Estimated by a model fitted to DFT

According to surrogate HSE06, In on Hf's site next to Ti on Hf's site in HfO2 (space group Pca21) (remark: shallow levels aren't counted) has a transition level below conduction band (0/-1) of 5.35 eV.
At the surrogate HSE06 level, Y on Hf's site next to interstitial O in HfZrO4 (space group Pc) (an ordered alloy) (remark: shallow levels aren't counted) shows a transition level below conduction band (+2/+1) of 5.01 eV.
At the estimated HSE06 level, interstitial Cr next to interstitial vanadium (V, which isn't a vacancy) in ceria (CeO2) (space group Fm-3m) (remark: shallow levels aren't counted) shows a transition level below conduction band (+6/+5) of 2.11 eV.
According to ML-predicted HSE06, Sb_Si–Zn_Si in diamond cubic elemental silicon (remark: shallow levels aren't counted) has a transition level below conduction band (0/-1) of 0.85 eV.
At the estimated HSE06 level, Ge_C–Se_C in C (carbon) (space group Fd-3m) (remark: shallow levels aren't counted) shows a transition level below conduction band (+2/+1) of 2.9 eV.
According to surrogate HSE06, As_Si–K_i in α-quartz silicon(IV) oxide (remark: shallow levels aren't counted) has a transition level below conduction band (+1/0) of 4.76 eV.
According to surrogate HSE06, Fe_In–Sb_In in c-diindium trioxide (remark: shallow levels aren't counted) has a transition level below conduction band (+2/+1) of 0.91 eV.
According to ML-estimated HSE06, Mo_Al–Sc_Al in rhombohedral lanthanum aluminium oxide (space group R-3c) (remark: shallow levels aren't counted) has a transition level below conduction band (0/-1) of 0.37 eV.
According to estimated HSE06, Mg_Ga–Y_Ga in wurtzite gallium mononitride (space group P6_3mc) (remark: shallow levels aren't counted) has a transition level below conduction band (0/-1) of 2.99 eV.
At the estimated HSE06 level, Al_B–F_N in cubic boron nitride (remark: shallow levels aren't counted) shows a transition level below conduction band (+1/0) of 2.23 eV.
According to ML-HSE06, Cr_Ge–V_Si in zincblende SiGe (an ordered alloy) (remark: shallow levels aren't counted) has a transition level below conduction band (+1/0) of 1.1 eV.
At the ML-predicted HSE06 level, a pair made of bromine at the oxygen position and silver at the beryllium position in wurtzite beryllium oxide (space group P63mc) (remark: shallow levels aren't counted) shows a transition level below conduction band (+1/0) of 7.43 eV.
According to estimated HSE06, C on O's site next to Ga on Zn's site in wurtzite ZnO (space group P63mc) (remark: shallow levels aren't counted) has a transition level below conduction band (+1/0) of 1.32 eV.
At the surrogate HSE06 level, La_Ca–P_F in α-calcium difluoride (remark: shallow levels aren't counted) shows a transition level below conduction band (+5/+3) of 6.84 eV.
According to ML-estimated HSE06, N_O–Ta_Ge in argutite (germanium(IV) oxide) (remark: shallow levels aren't counted) has a transition level below conduction band (+1/0) of 2.31 eV.